# Predictions of a model fitted to DFT for known or invented materials

With ML-r²SCAN+U, we obtain for BiNiSbO6 [P42nm] (at 300 K) a lattice heat conductivity of 15.6 W m⁻¹ K⁻¹.
With ML-DFT (r2SCAN), we obtain for LaSc3Mn [I-42d] a ρλ product along the least favorable axis of 47.8 ×10⁻¹⁶ Ω m².